Within ML-r2SCAN+rVV10, Ba4IrTe2 (No. 166) is found to have an estimated Eg of 0.0 eV.
Within ML-HSE06 + SOC, In0.8125Al0.1875As/Ge on In0.375Al0.625As(110) (remark: this method failed a lab check) is found to have a valence band step from the second layer to the first layer of -0.5 eV.
A (001) slab of SnZr (No. 129) was studied in ML-RPBE, where its energy of hydrogen adsorption with the revised Perdew–Burke–Ernzerhof (RPBE) functional equals 0.3 eV.
Within an ML model of the study of adsorption in HSE06 (starting from r2SCAN's structures), a (001) slab of Fe3Ge2 (No. 62) is found to have a hydrogen adsorption energy calculated with the HSE06 hybrid functional of -0.7 eV.
A Ba vacancy in Ba5O21Si8 (No. 15) (optimal growth conditions for forming the defect) was studied in ML-r2SCAN with HSE06 band edges (remark: further charges may be stable), where its E_form (EF at midgap) equals 1.3 eV.
a crystalline TlC/amorphous zirconia stack was studied in ML-DFT-r2SCAN (remark: a learned potential made the glass), where its unrelaxed W_sep equals 0.8 J m-2.
Within ML-r2SCAN with hybrid band edges, the interface between amorphous Al0.6P0.4O1.16N0.5 and silicon (remark: a learned potential made the glass; this method failed a lab check) is found to have a conduction band step from the semiconductor to the insulator of 2.2 eV.
Ag2F8Sr (No. 97) was studied in ML-G0W0 with spin-orbit coupling, where its estimated Eg equals 5.5 eV.
Within ML-r2SCAN with HSE06 band edges, S incorporated on the P sublattice in Ca4GeP4 (No. 137) (remark: further charges may be stable) is found to have a (0/-) defect level above the top of the valence band of 0.8 eV.
Within ML-DFT-r2SCAN, zirconium aluminum strontium oxide glass (Zr0.43Al0.31Sr0.26O1.585) (remark: a learned potential made the glass) is found to have a static dielectric constant ε0 of 15.
Within ML-DFT-HSE06, AlNa3O8P2 (No. 12) is found to have an estimated Eg of 6.8 eV.
Within ML-r2SCAN+rVV10, a molybdenum disilicide (110) contact to 1L germanium selenide is found to have an unrelaxed work of adhesion of 1.4 J m-2.
Within ML-DFT-r2SCAN, CaCu2La2 (No. 127) is found to have a shear modulus μ of 11 GPa.
Within ML-r2SCAN+rVV10 with HSE06 band edges, the orthorhombic aluminum tetraoxycarbide (010)/tetragonal AgLaOS(001) heterointerface is found to have a valence band step from the substrate to the film of -2.9 eV.
Within ML-HSE06 + SOC, a SiGe (43.75% Ge)/Si0.875Ge0.09375Sn0.03125 heterostructure on Si0.75Ge0.25(001) (remark: this method failed a lab check) is found to have a valence band step from the second layer to the first layer of 0.2 eV.
Within ML-DFT-r2SCAN, Ag3AlO4 (No. 62) is found to have an E_form of -1.1 eV atom⁻¹.